Approximate values: calculated results with some random noise added.

The approximate HSE06+SOC functional places the E_seg (bulk → site) for the P-doped a-Ti0.50(Si,Ge)0.50/Si0.5Ge0.5 contact (wide sample 4, dopant on Si site 1 in plane 4, coordination: 2 Ge + 2 Si) at -0.91 eV.
For the B-on-Si defect in atomic layer 4 (site 2, next to 4 Si atoms) of the Si/amorphous Ti0.50Si0.50 junction, sample 10, approximate r2SCAN (VASP, relaxed, cells: 4, k points: 1) gives the E_seg (bulk → site) as -0.56 eV.
The approximate r2SCAN (VASP, relaxed) number for the E_seg (bulk → site) of S in a void of the film (site 1, with 2 Ti and 3 Si as neighbours) at a contact of amorphous Ti0.50Si0.50 on Si, sample 11 is -2.1 eV.
The approximate HSE06+SOC result for the E_seg (bulk → site) of As for Si in plane 4 (site 1, with 4 Si as neighbours) at a contact of amorphous Co0.50Si0.50 on Si, sample 1 is -0.73 eV.
If you need the E_seg (bulk → site) for the boron interstitial at site 2, 1-fold coordinated by titanium, in an amorphous Ti0.33(Si,Ge)0.67 contact layer on Si0.5Ge0.5 (sample 4), approximate HSE06 (VASP, unrelaxed) gives -0.4 eV.
Estimated E_seg (bulk → site) for S for Ge in plane 5 (site 6, with 1 Ge and 3 Si as neighbours) at a contact of amorphous Ti0.50(Si,Ge)0.50 on Si0.5Ge0.5, wide sample 3 (approximate HSE06+SOC): about -0.83 eV.
The approximate r2SCAN (VASP, unrelaxed, k points: 4, spin orbit: False) functional places the E_seg (bulk → site) for In-doped a-Co0.50Si0.50/Si contact sample 1 (dopant on Si site 2, layer 1, coordination: 3 Co + 4 Si) at -0.54 eV.
